Learned estimates of DFT results for materials that may not exist:

Calculations on Cu2ScGaO4 (space group P-3m1) (at a temperature of 300 K) with ML-r2SCAN yield an isotopically pure κ_ph of 17 W/m-K.

With ML-r2SCAN+rVV10, we obtain for KMg2BiTe (space group Pnma) a direction-averaged phonon thermal conductivity of the isotopically pure crystal at 300 K from the Boltzmann transport equation with r2SCAN of 1.7 W/m-K.

Calculations on K4CdNi3F12 (space group R-3m) (at a temperature of 300 K) with ML-r2SCAN+U yield an isotopically pure κ_ph of 1.5 W/m-K.

With ML-r2SCAN, we obtain for RbThF5 (space group P21/c) (at 300 K) an isotopically pure κ_ph of 1.3 W/m-K.

Calculations on Rb2NaLiAc4Te8 (space group P-1) (temperature: 300) with ML-r2SCAN+rVV10 yield a direction-averaged phonon thermal conductivity of the isotopically pure crystal at 300 K from the Boltzmann transport equation with r2SCAN of 0.9 W/m-K.

With ML-r2SCAN, we obtain for Sr4Hf3O10 (space group Cmce) (temperature: 300) a direction-averaged phonon thermal conductivity of the isotopically pure crystal at 300 K from the Boltzmann transport equation with r2SCAN of 2.0 W/m-K.

With ML-r2SCAN+U, we obtain for Ca2MnSnO6 (space group R3) (at a temperature of 300 K) an isotopically pure κ_ph of 7 W/m-K.

With ML-r2SCAN+rVV10, we obtain for SrHo2Te4 (space group R-3m) (at 300 K) an isotopically pure κ_ph of 3.0 W/m-K.

Calculations on Na6Ac3Sc3Hg2Te26 (space group Pna2_1) (temperature: 300) with ML-r2SCAN+rVV10 yield a direction-averaged phonon thermal conductivity of the isotopically pure crystal at 300 K from the Boltzmann transport equation with r2SCAN of 0.4 W/m-K.

Calculations on BaSnTeO6 (space group P-31c) with ML-r2SCAN yield a direction-averaged phonon thermal conductivity of the isotopically pure crystal at 300 K from the Boltzmann transport equation with r2SCAN of 6 W/m-K.

Calculations on AuBS2 (space group Cc) with ML-r2SCAN+rVV10 yield a direction-averaged phonon thermal conductivity of the isotopically pure crystal at 300 K from the Boltzmann transport equation with r2SCAN of 3.2 W/m-K.

With ML-r2SCAN, we obtain for BaZr(PO4)2 (space group Pmm2) (at a temperature of 300 K) an isotopically pure κ_ph of 1.5 W/m-K.

With ML-r2SCAN, we obtain for AgCdGeS3 (space group Cm) a direction-averaged phonon thermal conductivity of the isotopically pure crystal at 300 K from the Boltzmann transport equation with r2SCAN of 1.0 W/m-K.

Calculations on Mg3TeS2 (space group Cc) with ML-r2SCAN yield a direction-averaged phonon thermal conductivity of the isotopically pure crystal at 300 K from the Boltzmann transport equation with r2SCAN of 9 W/m-K.

Calculations on K2CaSnTe4 (space group I-42m) with ML-r2SCAN+rVV10 yield a direction-averaged phonon thermal conductivity of the isotopically pure crystal at 300 K from the Boltzmann transport equation with r2SCAN of 0.8 W/m-K.

With ML-r2SCAN+U, we obtain for BiGaO3 (space group Cmcm) (at a temperature of 300 K) an isotopically pure κ_ph of 4 W/m-K.

With ML-r2SCAN, we obtain for RaGa4O7 (space group P6_3/m) (at a temperature of 300 K) an isotopically pure κ_ph of 6 W/m-K.

With ML-r2SCAN+rVV10, we obtain for Cs6Te2S (space group P-31m) (at 300 K) an isotopically pure κ_ph of 0.5 W/m-K.

Calculations on Cd3NI2Br (space group Pm) (at a temperature of 300 K) with ML-r2SCAN+rVV10 yield an isotopically pure κ_ph of 0.6 W/m-K.

Calculations on CaGeO4 (space group P1) (at a temperature of 300 K) with ML-r2SCAN yield an isotopically pure κ_ph of 4 W/m-K.

With ML-r2SCAN, we obtain for CsRb2Au3Bi2 (space group Cc) a direction-averaged phonon thermal conductivity of the isotopically pure crystal at 300 K from the Boltzmann transport equation with r2SCAN of 0.26 W/m-K.

With ML-r2SCAN, we obtain for Ag2BeSnSe4 (space group I-4) (temperature: 300) a direction-averaged phonon thermal conductivity of the isotopically pure crystal at 300 K from the Boltzmann transport equation with r2SCAN of 0.8 W/m-K.

Calculations on Sr4La2Ti4Nb4O25 (space group C2/m) (at a temperature of 300 K) with ML-r2SCAN yield an isotopically pure κ_ph of 2.4 W/m-K.

With ML-r2SCAN+rVV10, we obtain for Rb2CdSiSe4 (space group C2/c) (temperature: 300) a direction-averaged phonon thermal conductivity of the isotopically pure crystal at 300 K from the Boltzmann transport equation with r2SCAN of 0.3 W/m-K.

Calculations on In3Al3SiS8 (space group P222) (temperature: 300) with ML-r2SCAN+D4 yield a direction-averaged phonon thermal conductivity of the isotopically pure crystal at 300 K from the Boltzmann transport equation with r2SCAN of 1.0 W/m-K.

With ML-r2SCAN+rVV10, we obtain for Cd2SeS (space group I-42d) (at 300 K) an isotopically pure κ_ph of 7 W/m-K.

With ML-r2SCAN, we obtain for LiAgAt2 (space group P2_12_12_1) a direction-averaged phonon thermal conductivity of the isotopically pure crystal at 300 K from the Boltzmann transport equation with r2SCAN of 0.32 W/m-K.

Calculations on BaLa4Si3O13 (space group P63) (at 300 K) with ML-r2SCAN yield an isotopically pure κ_ph of 1.7 W/m-K.

Calculations on Na4RhO4 (space group I4/m) (at a temperature of 300 K) with ML-r2SCAN yield an isotopically pure κ_ph of 5 W/m-K.

Calculations on Li2WTcO6 (space group R3) (at a temperature of 300 K) with ML-r2SCAN+U yield an isotopically pure κ_ph of 9 W/m-K.

With ML-r2SCAN, we obtain for Rh(SeO4)F (space group P-1) (at a temperature of 300 K) an isotopically pure κ_ph of 7 W/m-K.

With ML-r2SCAN+rVV10, we obtain for NaSmS2 (space group R-3m) (at a temperature of 300 K) an isotopically pure κ_ph of 4 W/m-K.